According to ML-r2SCAN meta-GGA, amorphous Ti51Co31Sr18 oxide (remark: a learned potential made the glass) has a static dielectric constant of 20.0.
According to ML-r2SCAN meta-GGA, amorphous Ga18Te39S43 (remark: a learned potential made the glass) has a static dielectric constant of 21.3.
At the ML-r2SCAN meta-GGA level, amorphous Sn17Si14Se69 (remark: a learned potential made the glass) shows a static dielectric constant of 10.4.
At the ML-r2SCAN meta-GGA level, amorphous Ni62Co31Ti7 oxide (remark: a learned potential made the glass) shows a static dielectric constant of 13.6.
At the ML-r2SCAN meta-GGA level, amorphous Sb17Ge27S34Te22 (remark: a learned potential made the glass) shows a static dielectric constant of 21.8.
According to ML-r2SCAN meta-GGA, amorphous Si0.67Ga0.33O1.404N0.288 (remark: a learned potential made the glass) has a static dielectric constant of 6.40.
According to ML-r2SCAN meta-GGA, amorphous Te48Pb26Nb22Co4 oxide (remark: a learned potential made the glass) has a static dielectric constant of 23.6.
At the ML-r2SCAN meta-GGA level, amorphous Si21B24N23H32 (at.%, mass density 1.978 g cm⁻³) (remark: a learned potential made the glass) shows a static dielectric constant of 7.35.
At the ML-r2SCAN meta-GGA level, amorphous Ta41Cu19Si27B13 (mass density 2.934 g cm⁻³) (remark: a learned potential made the glass) shows a static dielectric constant of 17.8.
At the ML-r2SCAN meta-GGA level, amorphous (La2O3)0.53(Sc2O3)0.29(Al2O3)0.18 (remark: a learned potential made the glass) shows a static dielectric constant of 21.6.
According to ML-r2SCAN meta-GGA, amorphous Al0.7W0.21Hf0.09O0.892N0.646 (remark: a learned potential made the glass) has a static dielectric constant of 12.4.
According to ML-r2SCAN meta-GGA, amorphous Zr27.7Ti3Al3O66.2 (remark: a learned potential made the glass) has a static dielectric constant of 22.9.
According to ML-r2SCAN meta-GGA, amorphous Hf66Ni24Y10 oxide (remark: a learned potential made the glass) has a static dielectric constant of 18.7.
At the ML-r2SCAN meta-GGA level, amorphous Zr64Bi19Co17 oxide (remark: a learned potential made the glass) shows a static dielectric constant of 23.3.
At the ML-r2SCAN meta-GGA level, amorphous (SiO2)0.985(B2O3)0.015 (remark: a learned potential made the glass) shows a static dielectric constant of 3.74.
According to ML-r2SCAN meta-GGA, amorphous Si60N34Hf6 oxide (remark: a learned potential made the glass) has a static dielectric constant of 5.33.